crystal  space group  system  theory  formation energy [eV]
YAl2N3  Immm  neutral N vacancy, N-rich  ML-r2SCAN  3.7
Nb2PdSe5  C2/m  neutral Se vacancy, Se-rich  ML-r²SCAN+rVV10  2.1
Sn3Ge5S12  P21  neutral Ge vacancy, Ge-rich  ML-r²SCAN+rVV10  1.4
CuAlSn$_{2}$O$_{6}$  P4$_{2}$/mnm, tetragonal  neutral oxygen monovacancy (V$_{\mathrm{O}}$), oxygen chemical potential at its upper limit  ML-r2SCAN  3.9
ZnTiO$_{3}$  P-1, triclinic  neutral zinc monovacancy (V$_{\mathrm{Zn}}$), zinc chemical potential at its upper limit  ML-r2SCAN  6.4
CdAl$_{2}$SiAs$_{4}$  I-42m, tetragonal  neutral cadmium monovacancy (V$_{\mathrm{Cd}}$), cadmium chemical potential at its upper limit  ML-r²SCAN+rVV10  2.9
K$_{2}$Na$_{3}$B$_{3}$  P-1, triclinic  neutral boron monovacancy (V$_{\mathrm{B}}$), boron chemical potential at its upper limit  ML-r2SCAN  1.5
CaIr$_{2}$Ge$_{2}$  I4/mmm, tetragonal  neutral iridium monovacancy (V$_{\mathrm{Ir}}$), iridium chemical potential at its upper limit  ML-r2SCAN  1.6